Surrogate-model predictions

o-HfO2 in Pca21, Be on Hf's site next to interstitial F | ML-estimated HSE06 | binding energy (positive if they attract) (Fermi level at mid-gap): 0.23 eV
wurtzite GaN, Mo_Ga-W_Ga complex | surrogate HSE06 | charge-conserving binding energy for Mo_Ga(0) + W_Ga(0) → Mo_Ga–W_Ga(0): 0.65 eV
α-quartz SiO2 in P3221, substitutional Al on the Si site and N on the O sublattice side by side | ML-HSE06 | binding energy of the complex formed via Al_Si(0) + N_O(+1) → Al_Si–N_O(+1): 1.93 eV
Hf0.5Zr0.5O2 in hafnia's polar orthorhombic form, with Hf and Zr in alternate (001) planes, N on the O sublattice and Si occupying one Zr site on neighbouring sites | ML-HSE06 | pair binding energy for a Fermi level at the host's own trapped hole's level: 2.78 eV
bixbyite Y2O3, Na interstitial and a vacant Y site on neighbouring sites | ML-HSE06 | complex binding energy, v_Y(-3) + Na_i(+1) → v_Y–Na_i(-2): 2.35 eV
silicon, single Te atom replacing Si and an interstitial Na atom side by side | ML-estimated HSE06 | binding energy of the pair in charge state +3: -0.74 eV
InGaZnO4 in P2/m, one F atom in place of a host O atom adjacent to Te at a site normally held by O, an ordered alloy | ML-estimated HSE06 | binding energy when E_F lies at the valence band's top: -0.96 eV
rock-salt MgO, nearest-neighbor pair of Sc replacing a Mg atom and S substituting for O | ML-estimated HSE06 | binding energy of the 0 complex: 0.2 eV
β-Ga2O3, Li on Ga's site next to interstitial O | ML-HSE06 | binding energy evaluated at the conduction band's bottom: -1.02 eV
4H-SiC, As substituting for C paired with a P_Si substitution | ML-HSE06 | fixed-charge binding energy (q = 0): 0.77 eV
wurtzite AlN in P63mc, complex of Mn replacing an Al atom and substitutional Y on the Al sublattice | ML-predicted HSE06 | pair binding energy at total charge -1: 0.06 eV
C in Fd-3m, one Fe atom in an interstitial position as a nearest neighbour of P on the C sublattice | ML-HSE06 | binding energy (positive if they attract) (between neutral defects): 1.75 eV
bixbyite In2O3 in Ia-3, B on In's site next to interstitial N | ML-HSE06 | binding energy for B_In(+1) + N_i(+2) → B_In–N_i(+3): 1.64 eV
monoclinic ZrO2, Li interstitial beside Ta on the Zr site | surrogate HSE06 | binding energy (positive if they attract) (Ta_Zr(0) + Li_i(-1) → Ta_Zr–Li_i(-1)): 0.29 eV
Ge-I, nearest-neighbor pair of a Fe atom at an interstitial site and a Sn atom occupying a Ge site | ML-HSE06 | binding energy of the neutral pair: 0 eV
α-Al2O3, nearest-neighbor pair of interstitial nitrogen and chlorine at an oxygen site | surrogate HSE06 | neutral binding energy: 5.14 eV